Rough figures, taken from calculations and perturbed at random

corundum (alumina), Al-site Ga paired with Al-site Y
functional: approximate hybrid DFT (HSE06)
remark: some electrons of Ga_Al(-2) may be the host's own
pairing energy ($\mathrm{Ga_{Al}}$ (q = -2) + $\mathrm{Y_{Al}}$ (q = 0) -> ($\mathrm{Ga_{Al}}$–$\mathrm{Y_{Al}}$) (q = -2), positive if bound): 0.5 eV

HfO$_2$ (hafnium oxide) (#29), Hf-site Sc paired with a missing O atom
functional: approximate hybrid DFT (HSE06)
pairing energy ($\mathrm{Sc_{Hf}}$ (q = -1) + $\mathrm{v_{O}}$ (q = 0) -> ($\mathrm{Sc_{Hf}}$–$\mathrm{v_{O}}$) (q = -1), positive if bound): -0.46 eV

α-quartz GeO2 (P3121), Si on Ge's site next to Y on Ge's site
functional: approximate hybrid DFT (HSE06)
remark: Si_Ge–Y_Ge can rearrange into a lower defect; Y_Ge can rearrange into a lower defect
pairing energy (neutral pair from neutral constituents, positive if bound): -0.11 eV

zinc blende gallium phosphide (#216), P-site O paired with Ga-site Si
functional: approximate hybrid DFT (HSE06)
remark: O_P–Si_Ga(-2) has rearranged away from the named sites
pairing energy (Fermi level at the conduction band minimum, positive if bound): 1.39 eV

A-type lanthanum oxide, H in an interstitial position paired with a native O interstitial
functional: approximate hybrid DFT (HSE06)
pairing energy (Fermi level in the middle of the gap, positive if bound): 0.77 eV

wurtzite aluminum nitride (#186), native N interstitial paired with a native N interstitial
functional: approximate hybrid DFT (HSE06)
remark: the host may rearrange around N_i–N_i(-4); N_i–N_i(-4) may not be converged
pairing energy ($\mathrm{N_{i}}$ (q = -3) + $\mathrm{N_{i}}$ (q = -1) -> ($\mathrm{N_{i}}$–$\mathrm{N_{i}}$) (q = -4), positive if bound): -0.63 eV

α-beryllium oxide, beryllium divacancy
functional: approximate hybrid DFT (HSE06)
remark: v_Be–v_Be(+2) can rearrange into a lower defect; v_Be–v_Be can rearrange into a lower defect
pairing energy (Fermi level at the valence band maximum, positive if bound): -0.02 eV

4H-silicon carbide, C-site Cl paired with H in an interstitial position
functional: approximate hybrid DFT (HSE06)
pairing energy (neutral pair from neutral constituents, positive if bound): 3.2 eV

InGaZnO$_4$ (IGZO) (#10), Ga-site Al paired with O-site F, ordered alloy structure
functional: approximate hybrid DFT (HSE06)
pairing energy (Fermi level in the middle of the gap, positive if bound): 0.08 eV

α-quartz silica (#154), Si-site B paired with Li in an interstitial position
functional: approximate hybrid DFT (HSE06)
pairing energy ($\mathrm{B_{Si}}$ (q = -1) + $\mathrm{Li_{i}}$ (q = +1) -> ($\mathrm{B_{Si}}$–$\mathrm{Li_{i}}$) (q = 0), positive if bound): 1.03 eV

Cu2O (Pn-3m), Mg on Cu's site next to Na on Cu's site
functional: approximate hybrid DFT (HSE06)
pairing energy (Fermi level at the valence band maximum, positive if bound): 0.66 eV

wurtzite gallium nitride (#186), Ga-site Li paired with Ga-site Mg
functional: approximate hybrid DFT (HSE06)
remark: the host may rearrange around Li_Ga–Mg_Ga(0)
pairing energy (neutral pair from neutral constituents, positive if bound): 1.19 eV

ordered Hf$_{0.5}$Zr$_{0.5}$O$_2$ (#7), Hf-site Ga paired with Hf-site Y, ordered alloy structure
functional: approximate hybrid DFT (HSE06)
remark: the host may rearrange around Ga_Hf–Y_Hf(+1); the host may rearrange around Ga_Hf(+1)
pairing energy ($\mathrm{Ga_{Hf}}$ (q = +1) + $\mathrm{Y_{Hf}}$ (q = 0) -> ($\mathrm{Ga_{Hf}}$–$\mathrm{Y_{Hf}}$) (q = +1), positive if bound): 0.94 eV

β-Si3N4 (P63/m), Hf on Si's site next to a vacancy of N
functional: approximate hybrid DFT (HSE06)
pairing energy ($\mathrm{Hf_{Si}}$ (q = 0) + $\mathrm{v_{N}}$ (q = -1) -> ($\mathrm{Hf_{Si}}$–$\mathrm{v_{N}}$) (q = -1), positive if bound): 2.24 eV

cubic boron arsenide, B-site Be paired with B-site Be
functional: approximate hybrid DFT (HSE06)
pairing energy (neutral pair from neutral constituents, positive if bound): -0.29 eV